V$_4$Ti$_5$GeO$_{18}$ [P-1] | ML-HSEsol | ε(0): 33.1
LiNiNbO4 [P21/c] | ML-r2SCAN+U and HSE06 | ε(0): 17.9
BaGe2O5 [P-1] | ML-r2SCANh | ε(0): 11.5
Tl$_2$Bi$_2$Te$_3$Se [R-3m] | ML-r2SCAN and r2SCAN+rVV10 | ε(0): 98
RbHgCl3 [Pnma] | ML-r2SCAN and r2SCAN+rVV10 | ε(0): 9.2
CsIn$_4$F$_{13}$ [I-4] | ML-r2SCAN | ε(0): 9.3
Li2In10Ga2S15 [P1] | ML-r2SCAN and r2SCAN+rVV10 | ε(0): 14.3
MgInF5 [C2/c] | ML-r2SCAN | ε(0): 6.6